{"formula": "CdBeSe2", "sg": "Pna2_1", "xc": "ML-HSE06", "electronic contribution to the dielectric constant": 5.9}
{"formula": "antimony selenobromide (SbSeBr)", "sg": "Pnma", "xc": "ML-r²SCAN and r²SCAN+rVV10", "electronic contribution to the dielectric constant": 9}
{"formula": "La3BeBiS7", "sg": "P6_3", "xc": "ML-r2SCAN", "electronic contribution to the dielectric constant": 7.2}
{"formula": "MgAlF5", "sg": "Immm", "xc": "ML-r2SCAN", "electronic contribution to the dielectric constant": 1.9}
{"formula": "BaCaP2", "sg": "P-62m", "xc": "ML-HSE06", "electronic contribution to the dielectric constant": 6.7}
{"formula": "cesium calcium bromide (CsCaBr3)", "sg": "R3m", "xc": "ML-HSE06", "electronic contribution to the dielectric constant": 2.9}
{"formula": "SmInO4", "sg": "I4122", "xc": "ML-r²SCAN+U and HSE06", "electronic contribution to the dielectric constant": 3.7}
{"formula": "Na2SnIr2S6", "sg": "C2/m", "xc": "ML-HSE06", "electronic contribution to the dielectric constant": 6.9}
{"formula": "lithium thiogallate (LiGaS2)", "sg": "Cc", "xc": "ML-r2SCAN", "electronic contribution to the dielectric constant": 4.5}
{"formula": "NaLiHgO2", "sg": "Cccm", "xc": "ML-r2SCAN", "electronic contribution to the dielectric constant": 3.6}
{"formula": "Tb2Au4O9", "sg": "P4_2/mnm", "xc": "ML-HSE06, on the structure from r²SCAN", "optical dielectric constant ε∞ calculated with HSE06": 5.2}
{"formula": "GaSiSb", "sg": "Pmn2_1", "xc": "ML-HSE06", "electronic contribution to the dielectric constant": 13}
{"formula": "Rb2Te3", "sg": "Aea2", "xc": "ML-r2SCAN", "ε∞ (r2SCAN)": 7.2}
{"formula": "AgZnVO4", "sg": "Pnma", "xc": "ML-HSE06", "electronic contribution to the dielectric constant": 4.3}
{"formula": "PtO2", "sg": "Pnnm", "xc": "ML-HSE06", "electronic contribution to the dielectric constant": 9}
{"formula": "Ag2PdO2", "sg": "Immm", "xc": "ML-r2SCAN", "electronic contribution to the dielectric constant": 10}
{"formula": "ZnGaSe2", "sg": "Pm", "xc": "ML-r2SCAN", "ε∞ (r2SCAN)": 6.6}
{"formula": "Sr2YAlSe5", "sg": "Cmc2_1", "xc": "ML-r2SCAN", "electronic contribution to the dielectric constant": 5.6}
{"formula": "Al4Ga4As4Se9O9", "sg": "P31c", "xc": "ML-r2SCAN", "ε∞ (r2SCAN)": 5.1}
{"formula": "HgCrF6", "sg": "R-3", "xc": "ML-HSE06, on the structure from r²SCAN+U", "electronic contribution to the dielectric constant": 2.7}
{"formula": "Cu2TaO4Cl", "sg": "C2", "xc": "ML-HSE06", "electronic contribution to the dielectric constant": 4.2}
{"formula": "Li2Fe2NpO6", "sg": "C2/m", "xc": "ML-HSE06", "electronic contribution to the dielectric constant": 4.4}
{"formula": "NaAsSeS", "sg": "Pm", "xc": "ML-r2SCAN", "ε∞ (r2SCAN)": 10}
{"formula": "Ba3BeTe4O16", "sg": "P1", "xc": "ML-r2SCAN", "electronic contribution to the dielectric constant": 3.3}
{"formula": "strontium aluminum fluoride (SrAlF5)", "sg": "P2_12_12_1", "xc": "ML-r2SCAN", "electronic contribution to the dielectric constant": 2.1}
{"formula": "BaTi4N6", "sg": "Cmcm", "xc": "ML-r2SCAN", "electronic contribution to the dielectric constant": 12}
{"formula": "ScV3O9", "sg": "C222_1", "xc": "ML-HSE06", "electronic contribution to the dielectric constant": 3.6}
{"formula": "GaSbTe", "sg": "Cc", "xc": "ML-HSE06, on the structure from r²SCAN+rVV10", "optical dielectric constant ε∞ calculated with HSE06": 10}
{"formula": "Na3Nb2Ag3O8", "sg": "P21", "xc": "ML-r2SCAN", "ε∞ (r2SCAN)": 4.0}
{"formula": "Ba2CoF6", "sg": "P21/c", "xc": "ML-r²SCAN+U and HSE06", "electronic contribution to the dielectric constant": 2.3}
{"formula": "K8Li8Be9Cd3S20", "sg": "P-1", "xc": "ML-r2SCAN", "ε∞ (r2SCAN)": 3.9}
{"formula": "Ge2TaO6", "sg": "C2/c", "xc": "ML-HSE06", "electronic contribution to the dielectric constant": 3.5}